Estimates, from a fitted model

# ML-estimated band gap [eV]; ML-estimated Debye temperature [kelvins]; ML-estimated bulk modulus [gigapascals]; ML-estimated enthalpy of formation [eV/atom]
Co3 Nb2 O8 is 2.44 447 156 -2.2
K0.3Na0.7TmS2 is 3.91 300 49.1 -2.1
SmH18Br3O9 is 5.36 273 22.5 -1.2
SrMgSn0.95Pr0.05Se4 is 2.01 210 33.1 -1.3
ErBi2Br0.8Cl0.2O4 [P4/mmm] is 2.43 270 76 -2.1
Er1.99Eu0.01O2S is 4.62 384 128 -3.7
Bi3 O5 Rb1 is 2.71 193 31.1 -1.4
Ge3Bi2.7Eu0.3O10.5 is 3.61 316 69 -1.7
Cd0.9Bi0.1O is 2.51 312 133 -1.3
Br1 N1 is 3.26 117 7.5 0.23
Nd0.53Lu0.47VO4 is 3.57 395 126 -3.1
Mg2 Se4 Si1 is 3.02 283 51 -1.1
P2Ni0.03Pd2.97S8 [P-3m1] is 2.13 186 16.8 -0.38
CuIn0.82La0.18S2 is 1.62 273 67 -0.76
Cu1.59Al0.9Se1.41 is 2.14 253 66 -0.57
Y1.6In0.4O3 is 4.77 459 151 -3.5